Surrogate-model predictions (not calculations):

ML-r²SCAN+rVV10 run on Li4Ca6Pt2Rh3 [C2/m] finished: reflectivity for light of wavelength 550 nm = 50 %
ML-r2SCAN run on La2N3H3 [P-1] finished: r2SCAN band gap without spin-orbit coupling = 1.9 eV
ML-r2SCAN run on Sc8Bi3P3S [R-3m] finished: reflectivity for light of wavelength 633 nm = 42 %
ML-r²SCAN+rVV10 run on Ba16Sn7SiS32 [P1], 300 K finished: % of heat-carrying phonon scattering from 4ph processes = 11
ML-r²SCAN+rVV10 run on Im-3m Ta(100) on P63/mmc Hf(10-11) finished: shortest interatomic distance across the interface = 2.8 Å
ML-r2SCAN run on Fe5Ag2Ga5 [C2/m] finished: lowest Drude plasma frequency = 3.3 eV
ML-r2SCAN run on Zr2Sn3Si [Pmma], neutral Zr monovacancy, at the Zr-rich extreme finished: change in total magnetic moment = 0.0 μB
ML-r²SCAN+rVV10 shifted to the HSE06 gap run on Ag3NbSe4 [Pmn21] finished: direct absorption edge (α = 10 μm⁻¹) = 2.2 eV
ML-r2SCAN run on SrBiF5 [Pbcm] finished: R (below Eg) = 0.056
ML-r2SCAN run on BaCa3P4O16 [Pbcm], 300 K finished: isochoric volumetric heat capacity = 2.1 MJ/(m³ K)
ML-r²SCAN+U run on TiMn2V7Cr2O24 [Pm] finished: density of states effective mass of holes = 6 m_0
ML-r²SCAN+rVV10 shifted to the HSE06 gap run on C4H4HgO6 [P212121] finished: direct absorption edge (α = 1 μm⁻¹) = 5.1 eV